Estimates, from a fitted model

For each compound: ML-estimated room-temperature resistivity [μΩ cm]; ML-estimated Debye θ [kelvins]; ML-estimated formation enthalpy [eV/atom]; ML-estimated volume per atom [Å³]
TiBi is 113 218 -0.38 24
WC0.9566N0.0503 is 27.9 646 -0.20 10.3
Cr1.54Fe0.46As is 293 356 -0.24 13.6
rock-salt hafnium monoxide is 86 356 -2.72 11.7
Ca2Ni6P5 is 38.3 420 -0.79 13.9
YbYC is 93 250 -0.48 22
La0.99Sm0.01Fe1.78Sb2 is 234 260 -0.56 22
Y3Cu4Si4 is 34.0 443 -0.65 16.8
Mg7Sn2Ag (I4/mmm, no. 139) is 22.8 292 -0.18 23
LuOs3Si2 is 141 323 -0.54 15.3
IrNi2Sn is 30.4 264 -0.21 13.6
NiPtC2 (P-6m2, no. 187) is 58 385 0.15 10.4
Zn2Ge is 27.1 321 -0.04 18.0
Na1.3K0.5Mo6Se6 is 137 204 -0.70 22
Nd0.7Gd0.3C0.967 (Fm-3m, no. 225) is 188 310 -0.43 18.7
Sm0.02Y1.98Co12P7 is 155 494 -0.80 12.2
CeRh1.7Ga0.3 is 117 203 -0.82 18.4
GdCo2ReB5C is 84 522 -0.45 9.8
TiMnGe2 is 131 419 -0.44 14.8
Li2CuGa (F-43m, no. 216) is 7.7 340 -0.26 13.8
Ce3Tb0.1Er0.9O0.87 is 84 187 -1.15 27
EuNb2P2 is 111 319 -1.09 19.0
ScNi2Ge is 85 386 -0.67 13.6
Nb5Co3O is 92 366 -0.58 14.1